# Values estimated by a neural network for materials that may not exist (not calculations)

- Ca<sub>2</sub>OsH<sub>6</sub>(331) surface [Fm-3m, no. 225], from the bulk band edges: ML-r²SCAN IP 4.64 eV